Surrogate-model predictions

Gd2BiO2(101) [I4/mmm]/AgGaTe2(110) [I-42d] interface by ML-predicted r2SCAN+rVV10 (remark: this method failed a lab check: work of separation) → work of separation 1 J m-2
YGe3(010) [Cmcm]/BaH2(100) [Pnma] interface by ML-predicted r2SCAN+rVV10 (remark: this method failed a lab check: work of separation) → work of separation 1.4 J m-2
Al(111) coating on Si2N2O(010) by ML-predicted r2SCAN+rVV10 (remark: this method failed its lab check) → work of separation 1.91 J m-2
TiTe2(0001) [P-3m1]/TaNi3(100) [Pmmn] interface by ML-predicted r2SCAN+rVV10 → work of separation 1.72 J m-2